Rough figures, taken from calculations and perturbed at random.

With approximate r2SCAN, the solute segregation energy ΔE_seg referenced to a bulk-like site in Ge for Tl replacing Ge or Si at the interface between Ge and the Si(110) substrate (1.59×10¹⁴ per cm²) is about 0.07 eV.
Within approximate HSE06, the solute segregation energy ΔE_seg referenced to a bulk-like site in Si for B in place of Ge or Si at the interface of Ge on Si(111) (1.95×10¹⁴ per cm²) comes to about -0.59 eV.
The table lists the approximate r2SCAN interface segregation energy with respect to a bulk-like site in GaAs for the Al0.25Ga0.75As/GaAs(001) heterojunction with an interfacial Te_As defect (1.56×10¹⁴ per cm²) as 0.10 eV.
Applied to interstitial hydrogen at the interface of Si0.75Ge0.25 grown on (001)-oriented silicon (1.69×10¹⁴ per cm²) (remark: the alloy is an ordered stand-in), approximate HSE06 gives the interface segregation energy with respect to a bulk-like site in Si0.75Ge0.25 as about 0.08 eV.
When the In0.5Al0.5As/In0.5Ga0.5As(001) heterojunction with an interfacial Bi_As defect (1.44×10¹⁴ per cm²) is treated with approximate r2SCAN, the interface segregation energy with respect to a bulk-like site in In0.5Al0.5As is about -0.19 eV.
Approximate r2SCAN | Al- or Ga-site Sc at the Al0.5Ga0.5As-on-GaAs(001) interface (0.78×10¹⁴ per cm²) | interface segregation energy with respect to a bulk-like site in GaAs | -0.11 eV
The approximate r2SCAN solute segregation energy ΔE_seg referenced to a bulk-like site in Ge for the Ge/Si0.25Ge0.75(001) heterojunction with an interfacial Ge or Si atom replaced by N (1.59×10¹⁴ per cm²) (remark: another sort of site lies lower; the alloy is an ordered stand-in) is -0.18 eV.
The short answer is that the approximate HSE06 interface segregation energy with respect to a bulk-like site in Si0.75Ge0.25 for Al in place of Ge or Si at the interface of Si0.75Ge0.25 on Si(001) (1.69×10¹⁴ per cm²) (remark: the alloy is an ordered stand-in) is 0.1 eV.
For Ga- or In-site Al at the In0.25Ga0.75N-on-GaN(0001) interface (2.85×10¹⁴ per cm²), we find the approximate r2SCAN interface segregation energy with respect to a bulk-like site in In0.25Ga0.75N to be about 0.04 eV.
